The numbers that follow are not calculations or measurements: all are machine-learned estimates of what the specified method would give. Some random noise has been added.

If ML-estimated r2SCAN meta-GGA is used for an interface holding 3/4 ML of H between Au(001) and scheelite-type HfGeO$_{4}$(001) (remark: not checked against measurements), the resulting relaxed work of separation (cost per unit area of detaching the film, with the impurity on the more favourable face) is 0.16 J/m².
Going by ML-estimated r2SCAN+rVV10, the separation energy per unit area (after relaxation, impurity kept on the side that minimizes the energy) for the AgMg(110)/wurtzite-type GaN(10$\bar{1}$0) stack with 6.1e14 Cl atoms per square centimetre between the layers (remark: this method failed its lab check) should be about 1.0 J/m².
ML-estimated r2SCAN+rVV10 | Cd(0001) deposited over S at a coverage of 3/4 ML on B-terminated aluminium diboride-type AlB$_{2}$(0001) (remark: this method has passed no lab check, and failed one on pairs that react) | relaxed film-substrate work of separation | 0.4 J/m²
For Ag(111)/Hf-terminated aluminium diboride-type HfB$_{2}$(0001) with C at a coverage of 0.89 ML between film and substrate (remark: not checked against measurements), the work of separation (relaxed separated slabs minus the joined interface, per unit area, with the impurity on its preferred side) expected from ML-estimated r2SCAN meta-GGA is 1.1 J/m².
Method: ML-estimated r2SCAN+rVV10; property: work of adhesion (energy per area to part the interface into relaxed surfaces, leaving the impurity where the energy is lower); structure: the interface between Nb(110) and niobium monoxide-type NbO(110) containing 4.0e14 atoms/cm² of N (remark: this method has passed no lab check, and failed one on pairs that react); value: about 3.6 J/m².
The ML-estimated r2SCAN meta-GGA data give the interfacial work of separation for Pd-terminated delafossite-type PdCoO$_{2}$(0001) coated with Pt(001), with 6.1e14 atoms/cm² of N at the boundary (remark: not checked against measurements) as about 2.6 J/m².
The ML-estimated r2SCAN meta-GGA impurity-modified work of separation for an overlayer of In(101) on orthorhombic perovskite-type LaGaO$_{3}$(120) with a sheet density of 1.4e15 F atoms per cm² at the buried interface (remark: not checked against measurements) is 1.2 J/m².
For a film of Al(111) on TaN(11$\bar{2}$0) (ε-TaN type) with 4.6e14 P atoms per square centimetre at the interface (remark: this method has passed no lab check, and failed one on pairs that react), the relaxed separation work at the ML-estimated r2SCAN+rVV10 level of theory is 1.25 J/m².
The relaxed interfacial work of separation for ZrO$_{2}$(110) (polar orthorhombic hafnia type) coated with V(110), with 10.8 atoms of Zr per square nanometre at the boundary (remark: this method failed a lab check: a work of adhesion's change between two substrates), according to ML-estimated r2SCAN+rVV10, is 2.3 J/m².
ML-estimated r2SCAN meta-GGA predicts the separation energy per unit area (after relaxation, impurity kept on the side that minimizes the energy) for Cu(111)/BaO-terminated cubic perovskite-type BaZrO$_{3}$(001) with an amount of B equivalent to 0.15 ML between film and substrate (remark: not checked against measurements) to be about 1.8 J/m².
